These calculated values have been blurred a little, so none is exact

crystal & symmetry & case & functional & remark & result \\
\hline
fluorite CaF2 & - & Al_Ca–V_Ca pair, q = -1 & approximate r2SCAN & - & migration barrier (in all three dimensions) 1.22 eV \\
4H-SiC & - & B on Si's site next to Be on Si's site & approximate HSE06 & - & transition level below conduction band (-2/-3) 1.05 eV \\
zinc-blende InP & F-43m & As substituting for In & approximate HSE06 & - & transition level above valence band (+1/0) 0.69 eV \\
A-La2O3 & - & complex of Zr occupying one La site and Hf on the La sublattice at nearest-neighbour separation & approximate HSE06 & a level of Hf_La(0) may be missing; a level of Zr_La(0) may be missing & neutral binding energy 0.92 eV \\
Ru & P63/mmc & Ru-site Co with an adjacent Ru vacancy, hcp & approximate r2SCAN & - & long-range migration barrier (in all three dimensions) 1.57 eV \\
α-Al2O3 & R-3c & one Mg atom in place of a host Al atom and substitutional Ti on the Al site on neighbouring sites & approximate HSE06 & - & +1/0 charge-state transition energy above the VBM 0.3 eV \\
c-Si & - & complex of bismuth at a silicon site and interstitial carbon & approximate HSE06 & the host may rearrange around Bi_Si–C_i(0) & energy released by the reaction Bi_Si(+1) + C_i(-1) → Bi_Si–C_i(0) 0.78 eV \\
Nb & - & Mo substituting Nb and migrating via a Nb vacancy, bcc & approximate r2SCAN & - & energy barrier for diffusion (excluding formation) (in all three dimensions) 0.72 eV \\
zinc-blende SiGe & - & As_Si-V_Si complex, an ordered alloy & approximate HSE06 & As_Si–v_Si(-3) can rearrange into a lower defect & pair binding energy at total charge -3 1.25 eV \\
wurtzite AlN & P63mc & N interstitial and a single H interstitial side by side & approximate HSE06 & - & energy gain upon H_i(+1) + N_i(+1) → H_i–N_i(+2) -0.36 eV \\
ZrSiO4 & I41/amd & N on the O site & approximate HSE06 & the host may rearrange around N_O(+4) & transition level above valence band (+4/+2) 0.98 eV \\
Ag & - & Ag-site Nb with an adjacent Ag vacancy, fcc & approximate r2SCAN & - & activation energy for migration (in all three dimensions) 0.51 eV \\
monoclinic HfO2 & - & one Al atom in place of a host Hf atom immediately neighbouring an extra Cu atom between lattice sites & approximate HSE06 & - & E(+1/0) − E_VBM 2.69 eV \\
BAs & F-43m & diffusing H interstitials with charge -1, zinc-blende & approximate HSE06 & - & diffusion barrier (in all three dimensions) 1.33 eV \\
TiC & Fm-3m & Ta migration by the vacancy mechanism, rock-salt, on Ti's site, paired with a vacancy of Ti & approximate r2SCAN & The search reached its limit of time before it had tried every likely hop, so a lower path is likelier than usual; The C atoms round a vacancy of Ti can bond to each other in many ways, of which a search meets only some & kinetic barrier to long-range diffusion (in all three dimensions) 6.76 eV \\
bixbyite In2O3 & - & N_O substitutional defect paired with Zn substituting for In at nearest-neighbour distance & approximate HSE06 & at or just beyond a band edge in HSE06 & transition level above valence band (-1/-2) 2.24 eV \\
h-BN & P63/mmc & substitutional B on the N site directly beside B on the N sublattice & approximate HSE06 & B_N(+1) may not be converged & energy released by the reaction B_N(0) + B_N(+1) → B_N–B_N(+1) 3.08 eV \\
bixbyite Sc2O3 & - & Zr on the Sc sublattice with the Mg-on-Sc substitution as its nearest neighbour & approximate HSE06 & - & stabilization energy of the pair in Mg_Sc(0) + Zr_Sc(+1) → Mg_Sc–Zr_Sc(+1) -0.16 eV \\
GeO2 & P3121 & interstitial Al diffusion, α-quartz, charge +3 & approximate r2SCAN & - & diffusion barrier (along [0 0 1]) 0.3 eV \\
rhombohedral LiTaO3 & - & interstitial N atom carrying total charge +3 & approximate r2SCAN & - & migration barrier (within the (0 0 1) plane) 0.44 eV \\
wurtzite GaN & - & As on N's site next to interstitial H & approximate HSE06 & - & binding energy (Fermi level at the valence band's top) -0.24 eV \\
Hf0.5Zr0.5O2 in hafnia's polar orthorhombic form, with Hf and Zr in alternate (001) planes & - & nearest-neighbor pair of a vacant O site and substitutional Ta on the Hf sublattice & approximate HSE06 & - & 0/-1 thermodynamic level (from VBM) 4.55 eV \\
Si2N2O & - & Pt atom at an interstitial site in the 0 charge state, orthorhombic & approximate r2SCAN & - & migration barrier (along [0 0 1]) 0.96 eV \\
monoclinic ZrO2 & - & first-neighbour pair formed by substitutional Hf on the Zr site and a vacancy left by a missing O atom & approximate HSE06 & - & thermodynamic charge transition level (+2/+1) from the valence band 3.44 eV \\
zinc-blende ZnTe & - & mobile interstitial Na in charge state +1 & approximate HSE06 & - & hopping barrier for long-range diffusion (in all three dimensions) 0.74 eV \\
α-quartz SiO2 & P3221 & Cu at an interstitial site and Mg on the Si sublattice on neighbouring sites & approximate HSE06 & the host may rearrange around Mg_Si–Cu_i(-3); Mg_Si–Cu_i(-3) may not be converged; Mg_Si–Cu_i can rearrange into a lower defect & ε(-1/-3) referenced to the valence band edge 7.39 eV \\
SnO2 & P42/mnm & F interstitial in the -1 charge state, rutile & approximate HSE06 & - & long-range migration barrier (along [0 0 1]) 0.34 eV \\
wurtzite ZnO & - & +3 state of As in interstitial configuration & approximate HSE06 & In r2SCAN a form with the displaced host atom further from the guest, or the host further rearranged, lies up to 0.4 eV below the lowest compact form & rate-limiting migration barrier (within the (0 0 1) plane) 0.72 eV \\
Ni & Fm-3m & vacancy-assisted Mg on Ni sites (with V_Ni), fcc & approximate r2SCAN & - & energy barrier for diffusion (excluding formation) (in all three dimensions) 1.14 eV \\
In0.5Ga0.5As, with In and Ga in alternate (001) planes (the real alloy is mostly random) & - & complex of Te in place of one As atom and a V_Ga vacancy & approximate HSE06 & v_Ga can rearrange into a lower defect & fixed-charge binding energy (q = -1) 1.19 eV \\
beta-Ga2O3 & C2/m & single Cl atom replacing O and Zn substituting for Ga side by side & approximate HSE06 & - & +2/+1 level, VBM-referenced 0.38 eV \\
2H-WSe2 & - & nearest-neighbour pair of substitutional Cl on the Se site and an interstitial H atom & approximate HSE06 & - & binding energy (positive if they attract) (Cl_Se(0) + H_i(0) + e⁻ → Cl_Se–H_i(-1)) 0.82 eV \\